Machine-learning estimates, not calculations

C on O's site next to interstitial Mn in alpha-SnO (P4/nmm) was studied in ML-estimated HSE06 (remark: shallow levels aren't counted), where its transition level above valence band (+2/+1) equals 0.42 eV.
Within ML-estimated HSE06, N_O–F_i in theta-alumina is found to have a binding energy (positive if they attract) (N_O(0) + F_i(-1) → N_O–F_i(-1)) of 0.25 eV.
Within ML-predicted HSE06, Hf on Ga's site next to Mg on Ga's site in wurtzite GaN (P63mc) is found to have a binding energy (positive if they attract) (Hf_Ga(+1) + Mg_Ga(-1) → Hf_Ga–Mg_Ga(0)) of 0.54 eV.
Na_Mg–Sn_Mg in periclase (magnesium oxide) was studied in ML-estimated HSE06, where its binding energy (positive if they attract) (Na_Mg(-1) + Sn_Mg(+2) → Na_Mg–Sn_Mg(+1)) equals 0.89 eV.
F on C's site next to interstitial vanadium (V, which isn't a vacancy) in 4H-SiC (P63mc) was studied in estimated HSE06, where its binding energy (positive if they attract) (F_C(0) + vanadium_i(0) → F_C–vanadium_i(0)) equals 2.8 eV.
Te_C–H_i in cubic carbon (#227) was studied in ML-HSE06 (remark: shallow levels aren't counted), where its transition level above valence band (+2/+1) equals 0.17 eV.
Within ML-predicted HSE06, migration of the Fe interstitial in hexagonal beryllium oxide (#186) (wurtzite, q = +2) is found to have a migration barrier of 1.41 eV.
Within ML-predicted HSE06, vacancy-assisted diffusion of substitutional S on N sites in hexagonal aluminum nitride (#186) (wurtzite, q = +4) is found to have a migration barrier of 2.84 eV.
Re_Si–Te_Si in diamond cubic silicon (#227) was studied in ML-predicted HSE06, where its binding energy (positive if they attract) (Re_Si(0) + Te_Si(0) → Re_Si–Te_Si(0)) equals 1.22 eV.
Within ML-estimated HSE06, Be_B–Sc_B in hexagonal boron nitride (remark: shallow levels aren't counted) is found to have a transition level above valence band (0/-1) of 1.69 eV.
Within ML-HSE06, Be on Zr's site next to interstitial O in HfZrO4 (Pc) (an ordered alloy) is found to have a binding energy (positive if they attract) (between neutral defects) of 1.99 eV.
Cu on Hf's site next to interstitial N in monoclinic HfO2 (P21/c) was studied in estimated HSE06 (remark: shallow levels aren't counted), where its transition level above valence band (-3/-4) equals 3.82 eV.
La_In–W_In in monoclinic IGZO (#10) (an ordered alloy) was studied in ML-predicted HSE06, where its binding energy (positive if they attract) (La_In(0) + W_In(+1) → La_In–W_In(+1)) equals 0.15 eV.
Ni migration by the interstitial mechanism in In2O3 (Ia-3) (bixbyite, charge 0) was studied in ML-estimated r²SCAN, where its migration barrier equals 1 eV.
Li_Si–N_O in low quartz (silica) was studied in ML-estimated HSE06 (remark: shallow levels aren't counted), where its transition level below conduction band (0/-1) equals 4.64 eV.
Zr_Ga–K_i in β-gallium oxide was studied in estimated HSE06, where its binding energy (positive if they attract) (between neutral defects) equals -0.35 eV.